Compound; Functional; Remark; Result
In₀.₁₂₅Ga₀.₈₇₅As₀.₆₈₇₅Sb₀.₃₁₂₅/AlGaAs (Al fraction 0.625) interface, pseudomorphic on GaAs(110); ML-HSE06+SOC; this method failed a lab check; CBO (Al₀.₆₂₅Ga₀.₃₇₅As − In₀.₁₂₅Ga₀.₈₇₅As₀.₆₈₇₅Sb₀.₃₁₂₅) 0.3 eV
Al₀.₇₅Ga₀.₂₅As₀.₂₅Sb₀.₇₅/InAlAs (In fraction 0.6875) interface, pseudomorphic on InAs₀.₆₈₇₅P₀.₃₁₂₅(001); ML-HSE06+SOC; this method failed a lab check; CBO (In₀.₆₈₇₅Al₀.₃₁₂₅As − Al₀.₇₅Ga₀.₂₅As₀.₂₅Sb₀.₇₅) -0.9 eV
GaAsSb (Sb fraction 0.5)/InAsP (P fraction 0.375) interface, pseudomorphic on GaAs₀.₃₁₂₅Sb₀.₆₈₇₅(001); ML-HSE06+SOC; this method failed a lab check; CBO (InAs₀.₆₂₅P₀.₃₇₅ − GaAs₀.₅Sb₀.₅) -0.4 eV
Zn₀.₁₂₅Cd₀.₈₇₅S₀.₁₈₇₅Se₀.₅Te₀.₃₁₂₅/AlSb interface, pseudomorphic on InP(001); ML-HSE06+SOC; this method failed a lab check; CBO (AlSb − Zn₀.₁₂₅Cd₀.₈₇₅S₀.₁₈₇₅Se₀.₅Te₀.₃₁₂₅) 0.9 eV
ZnCdSe (Zn fraction 0.4375)/In₀.₅₆₂₅Al₀.₄₃₇₅As₀.₂₅P₀.₇₅ interface, pseudomorphic on InP(001); ML-HSE06+SOC; this method failed a lab check; CBO (In₀.₅₆₂₅Al₀.₄₃₇₅As₀.₂₅P₀.₇₅ − Zn₀.₄₃₇₅Cd₀.₅₆₂₅Se) 0.6 eV
GaAsSb (Sb fraction 0.8125)/GaSb interface, pseudomorphic on AlSb(001); ML-HSE06+SOC; this method failed a lab check; CBO (GaSb − GaAs₀.₁₈₇₅Sb₀.₈₁₂₅) 0.2 eV
AlAs/AlAsP (P fraction 0.875) interface, pseudomorphic on AlP(001); ML-HSE06+SOC; this method failed a lab check; CBO (AlAs₀.₁₂₅P₀.₈₇₅ − AlAs) -0.1 eV
Al₀.₄₃₇₅Ga₀.₅₆₂₅As₀.₅₆₂₅P₀.₄₃₇₅/SiGe (Ge fraction 0.34375) interface, pseudomorphic on Si(001); ML-HSE06+SOC; this method failed a lab check; CBO (Si₀.₆₅₆₂₅Ge₀.₃₄₃₇₅ − Al₀.₄₃₇₅Ga₀.₅₆₂₅As₀.₅₆₂₅P₀.₄₃₇₅) -0.2 eV
ZnCdS (Zn fraction 0.1875)/SiGe (Ge fraction 0.40625) interface, pseudomorphic on Ge(001); ML-HSE06+SOC; this method failed a lab check; CBO (Si₀.₅₉₃₇₅Ge₀.₄₀₆₂₅ − Zn₀.₁₈₇₅Cd₀.₈₁₂₅S) 0.2 eV
GaN/InGaN (In fraction 0.1875) interface, pseudomorphic on AlN(0001); ML-HSE06+SOC; this method failed a lab check; CBO (In₀.₁₈₇₅Ga₀.₈₁₂₅N − GaN) -0.6 eV
InGaAs (In fraction 0.875)/InAlP (In fraction 0.5625) interface, pseudomorphic on In₀.₃₇₅Al₀.₆₂₅As(001); ML-HSE06+SOC; this method failed a lab check; CBO (In₀.₅₆₂₅Al₀.₄₃₇₅P − In₀.₈₇₅Ga₀.₁₂₅As) 0.9 eV
GaP/AlAs₀.₃₁₂₅P₀.₁₈₇₅Sb₀.₅ interface, pseudomorphic on GaAs(001); ML-HSE06+SOC; this method failed a lab check; CBO (AlAs₀.₃₁₂₅P₀.₁₈₇₅Sb₀.₅ − GaP) -0.1 eV
In₀.₆₂₅Al₀.₁₂₅Ga₀.₂₅Sb/In₀.₆₂₅Al₀.₃₇₅As₀.₆₈₇₅Sb₀.₃₁₂₅ interface, pseudomorphic on GaAs₀.₂₅Sb₀.₇₅(001); ML-HSE06+SOC; this method failed a lab check; CBO (In₀.₆₂₅Al₀.₃₇₅As₀.₆₈₇₅Sb₀.₃₁₂₅ − In₀.₆₂₅Al₀.₁₂₅Ga₀.₂₅Sb) -0.3 eV
GaAs/In0.8125Al0.1875As0.5625Sb0.4375 on AlP0.75Sb0.25(001); ML-HSE06+SOC; this method failed a lab check; CBO (In₀.₈₁₂₅Al₀.₁₈₇₅As₀.₅₆₂₅Sb₀.₄₃₇₅ − GaAs) -0.3 eV
AlSb/In₀.₂₅Al₀.₆₈₇₅Ga₀.₀₆₂₅As interface, pseudomorphic on GaSb(001); ML-HSE06+SOC; this method failed a lab check; CBO (In₀.₂₅Al₀.₆₈₇₅Ga₀.₀₆₂₅As − AlSb) -0.6 eV
AlP0.875Sb0.125/GaAs0.625P0.375 on In0.75Al0.25As(001); ML-HSE06+SOC; this method failed a lab check; CBO (GaAs₀.₆₂₅P₀.₃₇₅ − AlP₀.₈₇₅Sb₀.₁₂₅) 0.1 eV
SiGe (Ge fraction 0.78125)/SiGe (Ge fraction 0.71875) interface, pseudomorphic on Si(110); ML-HSE06+SOC; this method failed a lab check; CBO (Si₀.₂₈₁₂₅Ge₀.₇₁₈₇₅ − Si₀.₂₁₈₇₅Ge₀.₇₈₁₂₅) 0.0 eV
In₀.₁₈₇₅Al₀.₀₆₂₅Ga₀.₇₅As/GaAsP (P fraction 0.125) interface, pseudomorphic on GaAs(110); ML-HSE06+SOC; this method failed a lab check; CBO (GaAs₀.₈₇₅P₀.₁₂₅ − In₀.₁₈₇₅Al₀.₀₆₂₅Ga₀.₇₅As) 0.1 eV
In₀.₁₂₅Ga₀.₈₇₅As₀.₂₅P₀.₇₅/AlGaAs (Al fraction 0.875) interface, pseudomorphic on GaAs(001); ML-HSE06+SOC; this method failed a lab check; CBO (Al₀.₈₇₅Ga₀.₁₂₅As − In₀.₁₂₅Ga₀.₈₇₅As₀.₂₅P₀.₇₅) -0.1 eV
InGaAs (In fraction 0.1875)/In₀.₁₈₇₅Al₀.₃₇₅Ga₀.₄₃₇₅P interface, pseudomorphic on Al₀.₄₃₇₅Ga₀.₅₆₂₅As(001); ML-HSE06+SOC; this method failed a lab check; CBO (In₀.₁₈₇₅Al₀.₃₇₅Ga₀.₄₃₇₅P − In₀.₁₈₇₅Ga₀.₈₁₂₅As) 0.3 eV
Al0.875Ga0.125As0.625P0.375/In0.75Al0.25As on GaSb(001); ML-HSE06+SOC; this method failed a lab check; CBO (In₀.₇₅Al₀.₂₅As − Al₀.₈₇₅Ga₀.₁₂₅As₀.₆₂₅P₀.₃₇₅) -0.3 eV
InGaAs (In fraction 0.125)/InAlAs (In fraction 0.0625) interface, pseudomorphic on GaAs(001); ML-HSE06+SOC; this method failed a lab check; CBO (In₀.₀₆₂₅Al₀.₉₃₇₅As − In₀.₁₂₅Ga₀.₈₇₅As) 0.3 eV
In₀.₅₆₂₅Al₀.₄₃₇₅As₀.₆₂₅P₀.₃₇₅/InAsP (P fraction 0.6875) interface, pseudomorphic on InP(001); ML-HSE06+SOC; this method failed a lab check; CBO (InAs₀.₃₁₂₅P₀.₆₈₇₅ − In₀.₅₆₂₅Al₀.₄₃₇₅As₀.₆₂₅P₀.₃₇₅) -0.4 eV
In₀.₁₈₇₅Ga₀.₈₁₂₅As₀.₆₂₅Sb₀.₃₇₅/CdSe interface, pseudomorphic on InP(001); ML-HSE06+SOC; this method failed a lab check; CBO (CdSe − In₀.₁₈₇₅Ga₀.₈₁₂₅As₀.₆₂₅Sb₀.₃₇₅) -0.3 eV